Rough figures, taken from calculations and perturbed at random

low quartz (silicon dioxide), S<sub>O</sub>-C<sub>Si</sub> pair by approximate DFT-HSE06 (remark: C_Si–S_O can rearrange into a lower defect; the host may rearrange around C_Si–S_O(+2)) → E<sub>b</sub> (positive = bound) for C<sub>Si</sub><sup>•</sup> + S<sub>O</sub><sup>•</sup> ⇌ (C<sub>Si</sub>-S<sub>O</sub>)<sup>••</sup> 2 eV
4H-silicon carbide (P6<sub>3</sub>mc), V<sub>Si</sub>-P<sub>C</sub> pair by approximate DFT-HSE06 (remark: P_C–v_Si(0) can rearrange into a lower defect; P_C–v_Si can rearrange into a lower defect; v_Si can rearrange into a lower defect) → E<sub>b</sub> (positive = bound) for neutral pair from neutral constituents 4.71 eV
h-boron nitride (P6<sub>3</sub>/mmc), O<sub>N</sub>-Al<sub>B</sub> pair by approximate DFT-HSE06 → E<sub>b</sub> (positive = bound) for Al<sub>B</sub><sup>×</sup> + O<sub>N</sub><sup>•</sup> ⇌ (Al<sub>B</sub>-O<sub>N</sub>)<sup>•</sup> 1.53 eV
diamond cubic silicon, H<sub>i</sub>-Pd<sub>Si</sub> pair by approximate DFT-HSE06 → E<sub>b</sub> (positive = bound) for E<sub>F</sub> = E<sub>v</sub> + E<sub>g</sub>/2 1.06 eV
polar orthorhombic hafnium dioxide (Pca2<sub>1</sub>), Y<sub>Hf</sub>-N<sub>O</sub> pair by approximate DFT-HSE06 → E<sub>b</sub> (positive = bound) for neutral pair from neutral constituents 1.08 eV
HZO (Pc), Sr<sub>Hf</sub>-Sc<sub>Hf</sub> pair, modeled as an ordered alloy by approximate DFT-HSE06 → E<sub>b</sub> (positive = bound) for neutral pair from neutral constituents 1.01 eV
α-aluminium oxide, H<sub>i</sub>-Mg<sub>Al</sub> pair by approximate DFT-HSE06 → E<sub>b</sub> (positive = bound) for n-type limit, E<sub>F</sub> = E<sub>c</sub> -0.37 eV
beta-silicon nitride, Mg<sub>Si</sub>-C<sub>Si</sub> pair by approximate DFT-HSE06 (remark: the host may rearrange around C_Si–Mg_Si(+1)) → E<sub>b</sub> (positive = bound) for p-type limit, E<sub>F</sub> = E<sub>v</sub> 2.93 eV
HfSiO4 (I41/amd), Y on Hf's site next to Y on Hf's site by approximate DFT-HSE06 → E<sub>b</sub> (positive = bound) for neutral pair from neutral constituents -0.15 eV
wurtzite gallium(III) nitride, O<sub>N</sub>-Li<sub>Ga</sub> pair by approximate DFT-HSE06 → E<sub>b</sub> (positive = bound) for Li<sub>Ga</sub><sup>×</sup> + O<sub>N</sub><sup>•</sup> ⇌ (Li<sub>Ga</sub>-O<sub>N</sub>)<sup>•</sup> 0.59 eV
β-gallia (C2/m), Si<sub>Ga</sub>-Ca<sub>Ga</sub> pair by approximate DFT-HSE06 → E<sub>b</sub> (positive = bound) for n-type limit, E<sub>F</sub> = E<sub>c</sub> 0.54 eV
zinc-blende gallium(III) arsenide, V<sub>As</sub>-Be<sub>Ga</sub> pair by approximate DFT-HSE06 (remark: v_As can rearrange into a lower defect) → E<sub>b</sub> (positive = bound) for Be<sub>Ga</sub>′ + V<sub>As</sub><sup>•••</sup> ⇌ (Be<sub>Ga</sub>-V<sub>As</sub>)<sup>••</sup> 0.95 eV
w-aluminum nitride, V<sub>N</sub>-V<sub>Al</sub> pair by approximate DFT-HSE06 (remark: v_Al can rearrange into a lower defect) → E<sub>b</sub> (positive = bound) for n-type limit, E<sub>F</sub> = E<sub>c</sub> 1.26 eV
tetragonal strontium titanium oxide, V<sub>O</sub>-Na<sub>Sr</sub> pair by approximate DFT-HSE06 (remark: sensitive to the host's soft mode; the perfect host can distort, which the reference lacks) → E<sub>b</sub> (positive = bound) for Na<sub>Sr</sub>′ + V<sub>O</sub><sup>••</sup> ⇌ (Na<sub>Sr</sub>-V<sub>O</sub>)<sup>•</sup> -0.29 eV
2H-tungsten diselenide (P6<sub>3</sub>/mmc), H<sub>i</sub>-Ta<sub>W</sub> pair by approximate DFT-HSE06 → E<sub>b</sub> (positive = bound) for n-type limit, E<sub>F</sub> = E<sub>c</sub> 0.39 eV
wurtzite zinc(II) oxide, Zn<sub>i</sub>-Mg<sub>Zn</sub> pair by approximate DFT-HSE06 (remark: Mg_Zn–Zn_i(+2) has rearranged away from the named sites) → E<sub>b</sub> (positive = bound) for neutral pair from neutral constituents 0.09 eV
cubic yttrium(III) oxide, Si<sub>Y</sub>-Al<sub>Y</sub> pair by approximate DFT-HSE06 → E<sub>b</sub> (positive = bound) for Al<sub>Y</sub><sup>×</sup> + Si<sub>Y</sub><sup>•</sup> ⇌ (Al<sub>Y</sub>-Si<sub>Y</sub>)<sup>•</sup> 0.39 eV
monoclinic zirconium oxide (P2<sub>1</sub>/c), H<sub>i</sub>-Y<sub>Zr</sub> pair by approximate DFT-HSE06 → E<sub>b</sub> (positive = bound) for Y<sub>Zr</sub><sup>×</sup> + H<sub>i</sub><sup>•</sup> ⇌ (Y<sub>Zr</sub>-H<sub>i</sub>)<sup>•</sup> 0.41 eV
zinc-blende gallium(III) phosphide (F-43m), Mg<sub>Ga</sub>-Cd<sub>Ga</sub> pair by approximate DFT-HSE06 → E<sub>b</sub> (positive = bound) for Cd<sub>Ga</sub>′ + Mg<sub>Ga</sub>′ + 2 h⁺ ⇌ (Cd<sub>Ga</sub>-Mg<sub>Ga</sub>)<sup>×</sup> 0.47 eV
bixbyite In2O3 (Ia-3), Si on In's site next to Zn on In's site by approximate DFT-HSE06 → E<sub>b</sub> (positive = bound) for Si<sub>In</sub><sup>•</sup> + Zn<sub>In</sub><sup>×</sup> ⇌ (Si<sub>In</sub>-Zn<sub>In</sub>)<sup>•</sup> 1.03 eV
cubic cadmium telluride, V<sub>Cd</sub>-As<sub>Te</sub> pair by approximate DFT-HSE06 (remark: As_Te–v_Cd(+3) can rearrange into a lower defect; As_Te–v_Cd can rearrange into a lower defect; the host may rearrange around As_Te(+1)) → E<sub>b</sub> (positive = bound) for As<sub>Te</sub><sup>•</sup> + V<sub>Cd</sub><sup>×</sup> + 2 h⁺ ⇌ (As<sub>Te</sub>-V<sub>Cd</sub>)<sup>•••</sup> 2.28 eV
sinoite (disilicon dinitride oxide), N<sub>O</sub>-F<sub>O</sub> pair by approximate DFT-HSE06 → E<sub>b</sub> (positive = bound) for E<sub>F</sub> = E<sub>v</sub> + E<sub>g</sub>/2 0.52 eV
rhombohedral lanthanum aluminum oxide (R-3c), V<sub>O</sub>-Si<sub>Al</sub> pair by approximate DFT-HSE06 → E<sub>b</sub> (positive = bound) for neutral pair from neutral constituents 0.48 eV
zinc-blende AlAs (F-43m), C on As's site next to a vacancy of Al by approximate DFT-HSE06 (remark: C_As–v_Al(0) can rearrange into a lower defect; C_As–v_Al can rearrange into a lower defect; v_Al(+1) can rearrange into a lower defect; v_Al can rearrange into a lower defect) → E<sub>b</sub> (positive = bound) for p-type limit, E<sub>F</sub> = E<sub>v</sub> -0.1 eV
molybdenite (molybdenum(IV) sulfide) (P6<sub>3</sub>/mmc), V<sub>Mo</sub>-Cl<sub>S</sub> pair by approximate DFT-HSE06 → E<sub>b</sub> (positive = bound) for neutral pair from neutral constituents 2.49 eV
cuprite (dicopper oxide), Zn<sub>Cu</sub>-Zn<sub>Cu</sub> pair by approximate DFT-HSE06 → E<sub>b</sub> (positive = bound) for neutral pair from neutral constituents 1.28 eV
IGZO (P2/m), O<sub>i</sub>-Hf<sub>In</sub> pair, modeled as an ordered alloy by approximate DFT-HSE06 → E<sub>b</sub> (positive = bound) for n-type limit, E<sub>F</sub> = E<sub>c</sub> 0.87 eV
zircon-type ZrSiO<sub>4</sub>, V<sub>Zr</sub>-P<sub>Si</sub> pair by approximate DFT-HSE06 (remark: P_Si–v_Zr can rearrange into a lower defect; the host may rearrange around v_Zr(0)) → E<sub>b</sub> (positive = bound) for neutral pair from neutral constituents 5.1 eV
rock-salt magnesia, Na<sub>Mg</sub>-Ga<sub>Mg</sub> pair by approximate DFT-HSE06 → E<sub>b</sub> (positive = bound) for Ga<sub>Mg</sub>′ + Na<sub>Mg</sub>′ ⇌ (Ga<sub>Mg</sub>-Na<sub>Mg</sub>)′′ -0.66 eV
zinc-blende SiGe (F-43m), Ga on Si's site next to Sb on Si's site, an ordered alloy by approximate DFT-HSE06 → E<sub>b</sub> (positive = bound) for E<sub>F</sub> = E<sub>v</sub> + E<sub>g</sub>/2 0.51 eV
calcium fluoride (Fm-3m), V<sub>Ca</sub>-V<sub>Ca</sub> pair by approximate DFT-HSE06 (remark: v_Ca–v_Ca(-4) may not be converged) → E<sub>b</sub> (positive = bound) for V<sub>Ca</sub>′′ + V<sub>Ca</sub>′′ ⇌ (V<sub>Ca</sub>-V<sub>Ca</sub>)′′′′ -2.06 eV
rutile GeO2 (P42/mnm), Ga on Ge's site next to Ga on Ge's site by approximate DFT-HSE06 → E<sub>b</sub> (positive = bound) for Ga<sub>Ge</sub>′ + Ga<sub>Ge</sub><sup>×</sup> ⇌ (Ga<sub>Ge</sub>-Ga<sub>Ge</sub>)′ 0.18 eV